HfRuB2 (Pnma)
functional: ML-DFT (r2SCAN)
ρ(300 K): 73 μΩ-cm

SrPd18Cu16As4 (P4/mmm), (001) surface
functional: ML-r2SCAN+rVV10
surface energy σ: 1.13 J/m2

LiAuGa2 (Fm-3m), (100) surface
functional: ML-DFT (r2SCAN)
work function Φ: 3.70 eV

In2PtGe (I4/mmm)
functional: ML-DFT (r2SCAN)
bare plasma frequency ωpl: 6.61 eV

Al0.375Ga0.625As0.625P0.375/In0.75Al0.25P on GaAs(001)
functional: ML-HSE06 + spin-orbit coupling
remark: this method failed a lab check
Ec(In0.75Al0.25P) - Ec(Al0.375Ga0.625As0.625P0.375): -0.06 eV

WCoSeO6 bilayer
functional: ML-r2SCAN+rVV10
remark: this method failed a lab check
W_sep: 0.486 J/m2

amorphous Ti84Si10Bi6 oxide
functional: ML-r2SCAN with HSE06's shift
remark: a learned potential made the glass; this method failed a lab check
predicted band gap energy by the Tauc method: 3.97 eV

Pr2Cr3Co14 (R-3m)
functional: ML-DFT (r2SCAN)
bare plasma frequency ωpl: 2.23 eV

YbRh2As2 (P4/nmm)
functional: ML-DFT (r2SCAN)
compression modulus: 137 GPa

orthorhombic Mo2C (010) on top of orthorhombic ScAlN2 (010) [wurtzite (10-10)]
functional: ML-r2SCAN+rVV10
remark: this method failed a lab check
ideal work of separation: 3.05 J/m2

BaCdCoTeO6 (C2/c)
functional: ML-DFT (r2SCAN)
direction-averaged coefficient of linear thermal expansion (CLTE) at 300 K: 10.2 ×10⁻⁶ K⁻¹

B2 ErMg (100) deposited on orthorhombic Ca2Si (100)
functional: ML-r2SCAN+rVV10 with HSE06 band edges
remark: this method failed a lab check; 4f levels left out
n-type barrier height: 0.06 eV

non-crystalline Ta0.8Ca0.2O0.82N0.92
functional: ML-r2SCAN+rVV10
remark: a learned potential made the glass
mass density ρm: 7.99 g/cm³

Ba6Ca2ThSe9S4 (P2_1/c)
functional: ML-r2SCAN+rVV10
me*: 0.97 m₀

bilayer Zn2Tl2Se5
functional: ML-r2SCAN+rVV10
remark: this method failed a lab check
W_sep: 0.344 J/m2

RbFeF4 (Pbcm)
functional: ML-r2SCAN+U
remark: without LO-TO splitting
ω_max(Γ): 590 cm^-1